Estimated by a model fitted to DFT

When migration of interstitial Mn in Al2O3 [R-3c] (corundum, charge +2) is calculated with ML-estimated r2SCAN, the migration energy is 3.51 eV.
We ran estimated HSE06 on As substituting for O next to substitutional Fe on the Hf sublattice in HfO2 [Pca21] (remark: shallow levels aren't counted) and found that its transition level above valence band (+6/+5) is 0.86 eV.
We ran ML-HSE06 on a strontium atom occupying an aluminum site beside lithium on the aluminum site in wurtzite AlN (remark: shallow levels aren't counted) and found that its +1/0 level, VBM-referenced is 0.88 eV.
When a single La atom replacing Zr directly beside an extra Be atom between lattice sites in baddeleyite (ZrO2) is calculated with ML-HSE06 (remark: shallow levels aren't counted), the energy of the +2/+1 transition below the conduction band bottom is 4.83 eV.